Machine-learning estimates, not calculations

compound	theory	remark	work of separation [J m⁻²]
monoclinic NdS₂(100)/orthorhombic Ca₂SnO₄(010) interface	ML-r2SCAN+rVV10	-	1.18
hexagonal YB₂(101̄1)/monoclinic BaBiO₃(111) interface	ML-r2SCAN+rVV10	this method failed a lab check: work of separation	3.67
fcc Ag(110)/cubic Ir(111) interface	ML-r2SCAN+rVV10	-	2.94
Ag(111)/Ti-terminated 211 MAX-type Ti₂SnC(0001)	ML-r2SCAN+rVV10	this method has passed no lab check, and failed one on pairs that react	3.26